Machine-learning estimates, not calculations

crystal, space group, case, functional, remark, result
molybdenite (MoS₂), "P6₃/mmc, #194", complex of phosphorus at the molybdenum position and zirconium at the molybdenum position, ML-HSE06, shallow levels aren't counted, (2−/3−) CTL below the CBM 0.37 eV
diamond (C), -, complex of a beryllium substitutional and a zinc substitutional, ML-HSE06, shallow levels aren't counted, (+/0) CTL below the CBM 4.58 eV
m-HfO₂, -, complex of nitrogen at the oxygen position and tin at the hafnium position, ML-estimated HSE06, shallow levels aren't counted, (2+/−) CTL below the CBM 3.95 eV
4H-SiC, "P6₃mc, #186", complex of bismuth at the carbon position and phosphorus at the carbon position, surrogate HSE06, shallow levels aren't counted, (2+/0) CTL below the CBM 0.9 eV
rutile TiO₂, -, complex of magnesium at the titanium position and interstitial copper, ML-predicted HSE06, shallow levels aren't counted, (+/0) CTL below the CBM 2.99 eV
c-BN, -, complex of titanium at the boron position and interstitial copper, ML-HSE06, shallow levels aren't counted, (2+/+) CTL below the CBM 3.06 eV
diamond cubic Si, Fd-3m, vacancy of Si next to interstitial Co, ML-predicted HSE06, shallow levels aren't counted, (−/2−) CTL below the CBM 0.03 eV
rutile GeO₂, "P4₂/mnm, #136", complex of nitrogen at the oxygen position and interstitial nickel, surrogate HSE06, shallow levels aren't counted, (0/−) CTL below the CBM 0.17 eV
zincblende GaAs, -, complex of silver at the gallium position and selenium at the arsenic position, ML-estimated HSE06, shallow levels aren't counted, (0/−) CTL below the CBM 1.06 eV
tetragonal SrTiO3, I4/mcm, Ag on Sr's site next to Mg on Ti's site, ML-predicted HSE06, shallow levels aren't counted, (+/0) CTL below the CBM 2.91 eV
C-type Y₂O₃, -, complex of an yttrium vacancy and interstitial carbon, ML-predicted HSE06, shallow levels aren't counted, (+/−) CTL below the CBM 2.69 eV
monoclinic HfZrO₄, "Pc, #7", "complex of interstitial fluorine and a hafnium self-interstitial, ordered alloy", ML-estimated HSE06, shallow levels aren't counted, (2+/+) CTL below the CBM 1.61 eV